Estimates for ideal, clean interfaces

## hexagonal AlB2(0001) deposited on rhombohedral TlErS2(0001)
ML-r2SCAN+rVV10 results
remark: this method failed a lab check: work of separation
work of separation: 0.36 J/m²

## rhombohedral LiPb(01-12) deposited on trigonal La2O2Se(0001)
ML-r2SCAN+rVV10 results
remark: this method failed a lab check: work of separation
work of separation: 0.8 J/m²

## cubic V3Sn(110) deposited on tetragonal CoPt(100)
ML-r2SCAN+rVV10 results
work of separation: 5.6 J/m²

## Tl(0001) on ThO2(111) (fluorite structure)
ML-r2SCAN+rVV10 results
remark: this method failed a lab check: a work of adhesion's change between two substrates
work of separation: 0.44 J/m²

## tetragonal Hf2Si(001) deposited on chalcopyrite AgAlTe2(101)
ML-r2SCAN+rVV10 results
remark: this method failed a lab check: work of separation
work of separation: 2.29 J/m²

## tetragonal Cu2HgSiTe4(110) deposited on cubic BaSnO3(110)
ML-r2SCAN+rVV10 results
work of separation: 0.84 J/m²

## bcc Nb(100) deposited on rhombohedral Al2O3(01-12)
ML-r2SCAN+rVV10 results
remark: this method failed a lab check: work of separation
work of separation: 1.73 J/m²

## Pnnm CaCl2(100) on Fm-3m MgO(100)
ML-r2SCAN+rVV10 results
work of separation: 0.21 J/m²

## orthorhombic Cr3C2(001) deposited on hexagonal Co(10-11)
ML-r2SCAN+rVV10 results
work of separation: 4.94 J/m²

## hexagonal NbB2(0001) deposited on hexagonal Ru(10-11)
ML-r2SCAN+rVV10 results
work of separation: 5.93 J/m²

## cubic BaMoO3(100) deposited on MAX-phase Ti2AlN(0001)
ML-r2SCAN+rVV10 results
work of separation: 3.91 J/m²

## L21 Co2MnAl(110) deposited on monoclinic ZrTe3(001)
ML-r2SCAN+rVV10 results
work of separation: 1.76 J/m²

## CuZn(110) coating on Ti-terminated Ti2AlN(0001) (211 MAX structure)
ML-r2SCAN+rVV10 results
remark: this method has passed no lab check, and failed one on pairs that react
work of separation: 4.18 J/m²

## hexagonal Zn(0001) deposited on monoclinic TaTe2(20-1)
ML-r2SCAN+rVV10 results
work of separation: 0.66 J/m²

## tetragonal Nb3Si2(110) deposited on orthorhombic ZrSi(001)
ML-r2SCAN+rVV10 results
work of separation: 3.58 J/m²

## P21/c Co2Al9(001) on P4/nmm TaMoN(001)
ML-r2SCAN+rVV10 results
work of separation: 2.36 J/m²

## cubic LaCd(110) deposited on cubic Laves phase HfMo2(110)
ML-r2SCAN+rVV10 results
work of separation: 3.04 J/m²

## Fd-3m LaRh2(110) on P6422 TaSi2(10-10)
ML-r2SCAN+rVV10 results
work of separation: 4.31 J/m²

## orthorhombic ScAlO3(110) deposited on rhombohedral ZnTiO3(0001)
ML-r2SCAN+rVV10 results
work of separation: 1.77 J/m²

## I4/mcm Ta2B(101) on I4/mcm W2B(001)
ML-r2SCAN+rVV10 results
work of separation: 5.76 J/m²

## rhombohedral Bi(01-15) deposited on rutile RuO2(101)
ML-r2SCAN+rVV10 results
work of separation: 0.89 J/m²

## tetragonal CuAu(110) deposited on tetragonal ZrAl3(101)
ML-r2SCAN+rVV10 results
work of separation: 3.3 J/m²

## CsCl-type PrCd(110) deposited on zircon-type HfSiO4(101)
ML-r2SCAN+rVV10 results
remark: this method failed a lab check: work of separation
work of separation: 1.68 J/m²

## I4/mmm NbGa3(001) on P63/mmc Ta3AlC2(0001)
ML-r2SCAN+rVV10 results
work of separation: 4.6 J/m²